To the reader: each result here is what a machine-learned model estimates the named functional would give, not a calculation or measurement. Some random noise has been added.

Checked the estimated HSE interstitial detachment energy (cost of moving the added interstitial far from the cluster, all species neutral) for an interstitial tantalum atom attached to a complex of one vacancy and three Si on adjoining lattice sites in diamond-cubic Ge and got 3.97 eV.
Going by estimated HSE, the full dissociation energy (cost of separating the cluster into a vacancy and individual dopants, all neutral) for a vacant site bordered by one B and one Bi in substitutional positions in diamond cubic Si (Fd-3m) should be about 3.0 eV.
Our estimated HSE estimate of the interstitial trapping energy for an extra niobium atom between lattice sites bound to a cluster of one P substituted next to a vacancy in diamond-cubic Ge (Fd-3m, cubic) (remark: all defects neutral) is 3.3 eV.
Turning to α-Ge containing the Zn_i defect attached to a vacancy whose nearest neighbours include four C, the estimated HSE interstitial binding energy (relative to the existing neutral cluster and a distant neutral interstitial, positive if bound) amounts to 4.05 eV.
The table lists the estimated HSE binding energy (positive if they attract) (between neutral defects) for the Mn-Cu pair (Mn<sub>i</sub>–Cu<sub>i</sub>) in germanium as about 0.87 eV.
In estimated HSE, the incremental interstitial binding energy associated with the defect in diamond-cubic germanium (Fd-3m) made by adding the Hf_i defect to a vacant site bordered by two B in substitutional positions (remark: all defects neutral) is 4.6 eV.
Q: What is the estimated HSE pair binding energy (neutral pair from neutral constituents, positive = bound) for a Pd–Ni defect pair (Pdᵢ–Ni_Si) in zinc blende Si₀.₅Ge₀.₅ (an ordered alloy)? A: about 1.5 eV.
According to estimated HSE, the pair binding energy (isolated defects minus complex) for neutral defects for the (Zr_i–Cr_Si) defect complex in diamond cubic Si equals about 2.5 eV.
With estimated HSE, the binding energy (positive if they attract) (between neutral defects) for Ca on Ge's site next to O on Ge's site in zinc-blende SiGe (F-43m, an ordered alloy) is 3.35 eV.
The pairing energy (neutral defects, > 0 is attractive) obtained with estimated HSE for Ca on Si's site next to Ta on Si's site in zinc-blende SiGe (F-43m, an ordered alloy) is about 1.32 eV.
For the Nb-Fe pair (Nb_{Si}–Fe_{Si}) in zincblende GeSi (an ordered alloy), the complex binding energy for neutral defects (positive means attraction) at the estimated HSE level of theory is 1.4 eV.
Using estimated HSE, we find that the binding energy Eb (positive if bound) for neutral defects for an Y-on-Si substitution next to Ta in an interstitial position (Y_{Si}–Taᵢ) in zincblende GeSi (alloy in an ordered configuration) is 2.18 eV.
The entry for Mo on Si's site next to Pd on Si's site in diamond cubic Si (Fd-3m) records the estimated HSE binding energy of the complex (neutral pair from neutral constituents, positive = bound) as 0.9 eV.
Turning to the (Nb_i–Na_Si) defect complex in zinc-blende SiGe (an ordered alloy), the estimated HSE association energy (neutral pair from neutral constituents, > 0 is attractive) amounts to 3.1 eV.
The value we adopt for the estimated HSE pairing energy for neutral defects (energy cost of separating the pair) of the Co_i–Be_Ge complex in α-Ge is 1.58 eV.
